Approximate values from a learned model:

We ran ML-r2SCAN+rVV10 on the TiTe2/monolayer SnS junction and found that its ideal work of separation (unrelaxed) is 0.3 J/m2.
We ran ML-r2SCAN+rVV10 on a rhombohedral ordered Sn0.5Ge0.5Te0.5S0.5(11-20) slab [R3m, No. 160] and found that its specific surface energy is 0.4 J/m2.
When Pd(001) on TiSi(001) (FeB structure) is calculated with ML-r2SCAN+rVV10 (remark: this method failed a lab check), the interfacial cleavage energy is 4.5 J/m2.
We ran ML-r2SCAN with HSE06's shift on a-In0.47Hf0.32Zn0.14Sn0.07O1.63 (remark: a learned potential made the glass; this method failed a lab check) and found that its predicted Tauc band gap is 3.0 eV.